Estimates for ideal, clean interfaces

Im-3m Li(110) on I4/mcm W5Si3(101) | ML-predicted r2SCAN+rVV10 | work of separation: 2.25 J/m^2
cubic Cu(110) grown on cubic LaMg2(111) | ML-predicted r2SCAN+rVV10 | work of separation: 2.59 J/m^2
tetragonal CoSn2(110) grown on cubic TaN(100) | ML-predicted r2SCAN+rVV10 | work of separation: 1.36 J/m^2
TiO2(101) (I41/amd) grown on orthorhombic Ge2ON2(110) | ML-predicted r2SCAN+rVV10 | work of separation: 1.58 J/m^2
Fm-3m Pd(110) on Pnma LaLuO3(100) | ML-predicted r2SCAN+rVV10 (remark: this method failed a lab check: work of separation) | work of separation: 1.62 J/m^2
cubic SrS(100) grown on cubic PbF2(111) | ML-predicted r2SCAN+rVV10 | work of separation: 0.63 J/m^2
cubic Na2Se(110) grown on tetragonal Ca4Sb2O(001) | ML-predicted r2SCAN+rVV10 | work of separation: 0.7 J/m^2
hexagonal Zn(10-10) grown on cubic PrHg(100) | ML-predicted r2SCAN+rVV10 | work of separation: 2.13 J/m^2
tetragonal AlInAs2(112) [zincblende (110)] grown on cubic ZnRh2O4(110) | ML-predicted r2SCAN+rVV10 | work of separation: 2.81 J/m^2
hexagonal MoC(10-10) grown on tetragonal BaTiO3(210) | ML-predicted r2SCAN+rVV10 (remark: this method failed a lab check: work of separation) | work of separation: 1.64 J/m^2
cubic CoSi2(111) grown on tetragonal MoSi2(001) | ML-predicted r2SCAN+rVV10 | work of separation: 3.03 J/m^2
Ce(001) on Ga2O3(100) (β-gallia structure) | ML-predicted r2SCAN+rVV10 (remark: this method failed a lab check: a work of adhesion's change between two substrates) | work of separation: 1.56 J/m^2
orthorhombic LaCrO3(110) grown on monoclinic Ta2O5(100) | ML-predicted r2SCAN+rVV10 | work of separation: 1.9 J/m^2
Pt3Sn(111) on top of rock salt-type TaC(110) | ML-predicted r2SCAN+rVV10 (remark: this method has passed no lab check, and failed one on pairs that react) | work of separation: 4.1 J/m^2
cubic Cr3Si(100) grown on cubic CdTe(110) | ML-predicted r2SCAN+rVV10 (remark: this method failed a lab check: work of separation) | work of separation: 1.61 J/m^2
Im-3m Li(111) on P-3m1 Pr2O3(0001) | ML-predicted r2SCAN+rVV10 (remark: this method failed a lab check: work of separation) | work of separation: 1.04 J/m^2
Ni(001) on top of Ga2O3(11−20) (corundum type) | ML-predicted r2SCAN+rVV10 (remark: this method failed a lab check: a work of adhesion's change between two substrates) | work of separation: 2.05 J/m^2
cubic Ag(100) grown on cubic MnO(100) | ML-predicted r2SCAN+rVV10 (remark: this method failed a lab check: work of separation) | work of separation: 1.06 J/m^2
tetragonal Ta5Ge3(110) grown on cubic Mo3Ge(100) | ML-predicted r2SCAN+rVV10 | work of separation: 4.72 J/m^2
rhombohedral Ti5Al2C3(0001) grown on monoclinic Co2Al9(101) | ML-predicted r2SCAN+rVV10 | work of separation: 3.99 J/m^2
Cmcm FeAl6(001) on P-3m1 Ag2F(01-11) | ML-predicted r2SCAN+rVV10 | work of separation: 2.28 J/m^2
Pd(001) on top of C49-type ZrSi2(001) | ML-predicted r2SCAN+rVV10 (remark: this method has passed no lab check, and failed one on pairs that react) | work of separation: 4.31 J/m^2
P3121 Se(10-10) on Pnma PbCl2(001) | ML-predicted r2SCAN+rVV10 | work of separation: 0.24 J/m^2
rhombohedral Ba2PCl(01-12) grown on cubic AlP(111)B | ML-predicted r2SCAN+rVV10 | work of separation: 0.53 J/m^2
hexagonal Cr2AlC(10-10) grown on hexagonal Mo2GaC(0001) | ML-predicted r2SCAN+rVV10 | work of separation: 3.64 J/m^2
Os(0001) on top of rock salt-type BaO(001) | ML-predicted r2SCAN+rVV10 (remark: this method failed a lab check: a work of adhesion's change between two substrates) | work of separation: 0.86 J/m^2
cubic LaAlO3(100) grown on orthorhombic Bi2GeO5(100) | ML-predicted r2SCAN+rVV10 | work of separation: 2.23 J/m^2
tetragonal Mo5Si3(110) grown on cubic CsCl(110) | ML-predicted r2SCAN+rVV10 (remark: this method failed a lab check: work of separation) | work of separation: 0.6 J/m^2
monoclinic CuAl(001) grown on tetragonal Pt2Si(100) | ML-predicted r2SCAN+rVV10 | work of separation: 3.09 J/m^2
Co(0001) on top of CuAl2-type Ta2Si(101) | ML-predicted r2SCAN+rVV10 (remark: this method has passed no lab check, and failed one on pairs that react) | work of separation: 4.16 J/m^2
hexagonal ZrB2(10-11) grown on cubic Fe3Al(100) | ML-predicted r2SCAN+rVV10 | work of separation: 5.04 J/m^2
orthorhombic PtSi(100) grown on SiC(111)B (F-43m) | ML-predicted r2SCAN+rVV10 (remark: this method failed a lab check: work of separation) | work of separation: 3.45 J/m^2